Surrogate-model predictions

At the estimated hybrid DFT (HSE06) level, diffusion of interstitial Mn in rhombohedral FOY [No. 166] (q=+2) shows a migration barrier of 2.03 eV.
According to ML-estimated DFT (r2SCAN), diffusion of interstitial Mo in tetragonal O2Zr [No. 137] (q=+6) has a migration barrier of 3.14 eV.
According to surrogate hybrid DFT (HSE06), diffusion of interstitial Te in polar orthorhombic HfO2 [No. 29] (q=-2) has a migration barrier of 1.22 eV.
According to ML-DFT (r2SCAN), Mo migration by the interstitial mechanism in GaSb [F-43m] (zinc-blende, charge +1) has a migration barrier of 1.02 eV.
According to surrogate DFT (r2SCAN), diffusion of interstitial Sn in bixbyite O3Sc2 [No. 206] (q=+2) has a migration barrier of 1.67 eV.
According to ML-predicted hybrid DFT (HSE06), vacancy-mediated Mn diffusion on the C sublattice in 3C-CSi [No. 216] (q=-1) has a migration barrier of 4.84 eV.
According to surrogate DFT (r2SCAN), Hf migration by the interstitial mechanism in Cu2O [Pn-3m] (cuprite, charge 0) has a migration barrier of 1.07 eV.
According to ML-estimated hybrid DFT (HSE06), W migration by the interstitial mechanism in GeO2 [P3121] (α-quartz, charge +3) has a migration barrier of 1.17 eV.
At the ML-predicted hybrid DFT (HSE06) level, P migration by the vacancy mechanism in SrTiO3 [I4/mcm] (tetragonal, on O's site, paired with a vacancy of O, charge +1) shows a migration barrier of 1.32 eV.
At the estimated DFT (r2SCAN) level, vacancy-mediated Te diffusion on the O sublattice in rutile O2Ti [No. 136] (q=+2) shows a migration barrier of 2.37 eV.
According to ML-DFT (r2SCAN), diffusion of interstitial Br in diamond-cubic C [No. 227] (q=0) has a migration barrier of 4.86 eV.
At the ML-DFT (r2SCAN) level, Ta migration by the interstitial mechanism in MoS2 [P63/mmc] (bulk 2H, charge +2) shows a migration barrier of 1.57 eV.
At the estimated DFT (r2SCAN) level, diffusion of interstitial vanadium in wurtzite OZn [No. 186] (q=+1) shows a migration barrier of 1.03 eV.
According to surrogate DFT (r2SCAN), F migration by the interstitial mechanism in Rh [Fm-3m] (fcc) has a migration barrier of 0.78 eV.
At the surrogate hybrid DFT (HSE06) level, diffusion of interstitial H in rhombohedral LiO3Ta [No. 161] (q=-1) shows a migration barrier of 0.72 eV.
According to surrogate DFT (r2SCAN), diffusion of interstitial Ge in zinc-blende AlAs [No. 216] (q=0) has a migration barrier of 0.78 eV.
According to surrogate DFT (r2SCAN), diffusion of interstitial Mo in zinc-blende SZn [No. 216] (q=+4) has a migration barrier of 1.44 eV.
According to estimated DFT (r2SCAN), diffusion of interstitial W in zinc-blende InP [No. 216] (q=+6) has a migration barrier of 2.72 eV.
At the ML-estimated hybrid DFT (HSE06) level, Zr migration by the interstitial mechanism in Y3Al5O12 [Ia-3d] (garnet, charge +2) shows a migration barrier of 1.28 eV.
At the ML-estimated DFT (r2SCAN) level, diffusion of interstitial W in wurtzite BeO [No. 186] (q=0) shows a migration barrier of 1.97 eV.
According to ML-DFT (r2SCAN), Ta migration by the interstitial mechanism in In2O3 [Ia-3] (bixbyite, charge +2) has a migration barrier of 1.84 eV.
According to ML-predicted DFT (r2SCAN), diffusion of interstitial Co in diamond-cubic Si [No. 227] (q=+3) has a migration barrier of 1.01 eV.
According to ML-estimated hybrid DFT (HSE06), diffusion of interstitial Ti in bulk 2H-Se2W [No. 194] (q=+2) has a migration barrier of 1.58 eV.
At the estimated DFT (r2SCAN) level, Pt migration by the interstitial mechanism in Al2O3 [C2/m] (θ-phase, charge +1) shows a migration barrier of 0.56 eV.